Approximate values: calculated results with some random noise added.

The binding energy (positive if they attract) (Fermi level at the valence band's top) for F on O's site next to Sc on Mg's site in MgO (Fm-3m), according to approximate DFT-HSE06, is about -0.3 eV.
For interstitial Cu at the In₀.₂₅Ga₀.₇₅N/GaN(0001) interface (impurity sheet density 2.85×10¹⁴ cm⁻²), we find the approximate DFT-r2SCAN energy relative to the main interface site (as an interstitial, in the interior of GaN) to be about 0.47 eV.
The segregation energy (from the interior of Ge) obtained with approximate DFT-r2SCAN for the Ge/Si₀.₂₅Ge₀.₇₅(001) heterojunction with an interfacial Ge or Si atom replaced by Al (impurity sheet density 0.79×10¹⁴ cm⁻²) (remark: the alloy is an ordered stand-in) is about 0.0 eV.
For a system consisting of diffusion of the Al_Ag-v_Ag complex in elemental silver, the approximate DFT-r2SCAN solute-vacancy binding energy (positive if they attract) is about 0.12 eV.
Turning to diffusion of the Ga_Ni-v_Ni complex in nickel, the approximate DFT-r2SCAN migration barrier (in all three dimensions) amounts to 1.19 eV.
Within approximate DFT-r2SCAN, the segregation energy per defect for a (101̄5) grain boundary in Ru with interstitial C at site 2 comes to -1.45 eV.
With approximate DFT-HSE06, the binding energy (positive if they attract) (between neutral defects) for O_N-Mg_Al in aluminium nitride is about 5.75 eV.
Note on P_Si in beta-trisilicon tetranitride (P6₃/m): metastable transition level below conduction band (+1/0) with approximate DFT-HSE06 is 0.7 eV.
For the segregation energy (from the interior of Si) for zinc occupying Ge or Si lattice sites at the interface of germanium on (001)-oriented silicon (impurity sheet density 1.69×10¹⁴ cm⁻²), the approximate DFT-HSE06 value is -1.0 eV.
System: v_O-Ga_Zr in monoclinic zirconium oxide (P2₁/c); functional: approximate DFT-r2SCAN; lowest energy found relative to the nearest pair (charge +1, 3.96 Å apart): 0.8 eV.
The predicted electron barrier from the first layer into the second for the InGaAs (87.5% In)/Al₀.₂₅Ga₀.₇₅As₀.₁₈₇₅Sb₀.₈₁₂₅ heterojunction grown on GaSb(001), using approximate HSE06+SOC, is 0.9 eV.
